Estimates, from a fitted model

For each compound: ML-estimated melting temperature [kelvins]; ML-estimated bulk modulus [GPa]; ML-estimated Debye temperature [K]; ML-estimated highest phonon frequency [cm^-1]; ML-estimated enthalpy of formation from the elements [eV atom⁻¹]
Tb4Sm2SeS4O8: 1730 102 326 660 -3.0
Be1 F38 Sb6 Sr3: 666 23.2 248 786 -2.8
Cl6 Rb3 Tb1 (Fm-3m, no. 225): 1091 16.1 162 265 -2.4
Ce1 Si3: 1719 93 413 383 -0.54
BaFe<sub>0.6</sub>In<sub>0.4</sub>O<sub>2.62</sub>: 1756 110 363 700 -2.4
AlSe: 1375 30.1 243 445 -1.0
C1 Ge1: 2030 198 741 772 0.12
Ni<sub>0.4</sub>Zn<sub>0.6</sub>O: 1812 178 506 525 -1.6
iron sesquisulfide: 1193 62 376 409 -0.54
lithium chlorate: 498 27.4 352 997 -0.78
Na2Nd6Sb2Se13: 1409 53 219 230 -1.6
I1 O1: 456 14.6 148 657 -0.22
OF4: 104 5.5 162 1286 -0.11
In9 Nd26 Rh8: 1107 54 183 163 -0.61
Cu2 Hg1: 912 108 207 206 0.01
Y26Fe8N9: 1567 88 315 400 -0.8
Sc1 Ti2 (P6<sub>3</sub>/mmc, no. 194): 1680 83 366 250 -0.07
Al3 Br5: 518 10.5 142 461 -1.1
N3 Tc2 (C2/m, no. 12): 1621 246 549 775 -0.11
N1 Rh3: 1579 263 398 569 0.12
Co1 Lu1 N2: 1919 190 413 750 -1.0
Ba5 N6 Ti2: 1572 65 281 748 -1.2
Si1 V1: 1995 176 651 493 -0.52
DySe: 2468 84 217 180 -2.1
Cu1 Hf1: 1423 123 253 162 -0.19
trifluorophosphine: 184 5.1 160 908 -2.4
Ta0.9Nb0.1Si0.87: 2504 222 432 485 -0.59
H9 Lu2 P1: 890 57 375 2038 -0.39
Br9 Fe2 K3: 726 15.8 143 254 -1.3
As2 Hg1: 742 34.8 166 256 0.02
AgAlCl4: 470 13.3 151 484 -1.5
Cd6 Cl5 K1 S4: 974 31.6 189 323 -1.1